Estimated by a model fitted to DFT

* film of orthorhombic TiGe<sub>2</sub>(111) on wurtzite-stannite Cu<sub>2</sub>MgSiS<sub>4</sub>(010): estimated r2SCAN+rVV10 (remark: this method failed a lab check: work of separation) work of separation W<sub>sep</sub> 0.5 J/m²
* film of hexagonal Nb<sub>2</sub>GaC(0001) on cubic Ba<sub>3</sub>SnO(100): estimated r2SCAN+rVV10 work of separation W<sub>sep</sub> 2.1 J/m²